Machine-learning estimates, not calculations

V2C(010)/Co2B(101) interface / estimated r²SCAN+rVV10 / work of separation 4.97 J/m²
Pm-3m HoHg(110) on Pm-3m VRh3(100) / estimated r²SCAN+rVV10 / work of separation 3.66 J/m²
MgB2(10−11) covered by Ag(111) / estimated r²SCAN+rVV10 (remark: this method has passed no lab check, and failed one on pairs that react) / work of separation 1.9 J/m²
AuZn(100)/ZnSb(100) interface / estimated r²SCAN+rVV10 (remark: this method failed a lab check: work of separation) / work of separation 1.17 J/m²
TaN(11-20) [P-6m2]/CuInS2(103) interface / estimated r²SCAN+rVV10 (remark: this method failed a lab check: work of separation) / work of separation 2.71 J/m²
Pm-3m FeNi3(110) on P63/mmc V2AlC(0001) / estimated r²SCAN+rVV10 / work of separation 5.39 J/m²
LaZn(110)/YPtSb(110) interface / estimated r²SCAN+rVV10 (remark: this method failed a lab check: work of separation) / work of separation 2.06 J/m²
Ba3SnO(111)/Cu2CdSiSe4(010) interface / estimated r²SCAN+rVV10 (remark: this method failed a lab check: work of separation) / work of separation 1.24 J/m²
AuZn(111)/Ti(10-11) interface / estimated r²SCAN+rVV10 / work of separation 3.64 J/m²
Fm-3m NdS(100) on P4/nmm ZrSiSe(001) / estimated r²SCAN+rVV10 / work of separation 0.74 J/m²
Pm-3m PdCu3(110) on Fd-3m YNi2(110) / estimated r²SCAN+rVV10 / work of separation 4.23 J/m²
SiC2N4(100)/AgInTe2(001) interface / estimated r²SCAN+rVV10 / work of separation 1.55 J/m²
Co2MnGa(111)/Na3Sb(10-10) interface / estimated r²SCAN+rVV10 (remark: this method failed a lab check: work of separation) / work of separation 1.33 J/m²
P3112 V6C5(0001) on P-3m1 HfSe2(0001) / estimated r²SCAN+rVV10 (remark: this method failed a lab check: work of separation) / work of separation 0.32 J/m²
ZrSiO4(110)/BaCl2(100) interface / estimated r²SCAN+rVV10 / work of separation 0.9 J/m²
P63/mmc Ta2GaC(0001) on R-3m Sb(0001) / estimated r²SCAN+rVV10 / work of separation 1.92 J/m²
P4/mbm Mo3B2(110) on P42/mnm V8N(110) / estimated r²SCAN+rVV10 / work of separation 6.28 J/m²
Th(111)/YIr2(110) interface / estimated r²SCAN+rVV10 / work of separation 4.18 J/m²
Ag2BaSnS4(001)/BeS(110) interface / estimated r²SCAN+rVV10 / work of separation 0.34 J/m²
Ta2Si(101) covered by La(001) / estimated r²SCAN+rVV10 (remark: this method has passed no lab check, and failed one on pairs that react) / work of separation 2.61 J/m²
TiAl(101) on TiB(210) (FeB structure) / estimated r²SCAN+rVV10 (remark: this method has passed no lab check, and failed one on pairs that react) / work of separation 4.02 J/m²
Pm-3m NdHg(110) on Pm-3m CoAl(110) / estimated r²SCAN+rVV10 / work of separation 2.73 J/m²
Pm-3m ScPt3(111) on Pm-3m VIr3(111) / estimated r²SCAN+rVV10 / work of separation 5.18 J/m²
Zn(0001)/Cu2ZnGeS4(103) interface / estimated r²SCAN+rVV10 (remark: this method failed a lab check: work of separation) / work of separation 0.73 J/m²